At the ML-r2SCAN+U level, MoFeO3N in P-1, No. 2 shows a shear modulus of 67 GPa.